Estimates from a network trained on simulations for known or invented materials (not first-principles results)

Q: What does ML-r²SCAN+rVV10 give for tetragonal BeGa2S4 (space group I-42m)?
A: The ΔEf is -0.95 eV atom⁻¹.

Task: estimate the ML-r²SCAN with hybrid band edges result for Ge7Sn with an a-Si0.8Hf0.2O2 overlayer (remark: a learned potential made the glass; this method failed a lab check).
Answer: conduction-edge offset (Si0.8Hf0.2O2 minus Ge7Sn) 4.39 eV

Task: estimate the ML-r²SCAN+rVV10 result for 1L-GaS/TiSe2.
Answer: work of adhesion W_adh for rigid separation 0.25 J/m2

Task: estimate the ML-r²SCAN+rVV10 with HSE06 band edges result for the palmierite-type Ba3V2O8(01-15)/cubic CuI(110) heterojunction.
Answer: valence-band offset (Ba3V2O8 minus CuI) -2.90 eV

Task: estimate the ML-r²SCAN+U result for Ga/Ni site exchange in cubic Ni2GaO4 (space group Fd-3m) (charge: 0).
Answer: formation energy of a close antisite pair 0.26 eV

Task: estimate the ML-r2SCAN meta-GGA result for crystalline Hf3Ti on a-ZrO2, with 7 interfacial O atoms per nm² (remark: a learned potential made the glass; this method failed a lab check).
Answer: effective work function (EWF) 3.50 eV

Task: estimate the ML-r²SCAN with HSE06's shift result for amorphous Si51Ti34Li9Hf6 oxide (remark: a learned potential made the glass; this method failed a lab check).
Answer: predicted Tauc-plot optical bandgap 4.58 eV

Q: What does ML-r2SCAN meta-GGA give for a neutral oxygen vacancy (V_O) in tetragonal FeRuAsO (space group P4/nmm) (O-rich limit)?
A: The formation energy E_f is 3.75 eV.

Task: estimate the ML-r²SCAN+rVV10 result for a (1-12)-oriented triclinic Cs4MgSb2S8 surface (space group P-1) (from the bulk band edges).
Answer: E_vac − E_VBM 5.01 eV

Q: What does ML-HSE06+SOC give for the junction between GaP and GaSb0.1875As0.8125, coherently strained to (001)-oriented GaAs0.875P0.125 (remark: this method failed a lab check)?
A: The valence-band offset (GaP minus GaAs0.8125Sb0.1875) is -0.66 eV.

Task: estimate the ML model of the study of adsorption in HSE06+D4 (starting from r²SCAN's structures) result for the (100) surface of HfZr4AlSi4 (space group P4/m).
Answer: E_ads(H) from HSE06+D4 -1.07 eV

Task: estimate the ML-r2SCAN meta-GGA result for PtMg on a-SiO2 (remark: a learned potential made the glass; this method failed a lab check).
Answer: effective work function (EWF) 3.48 eV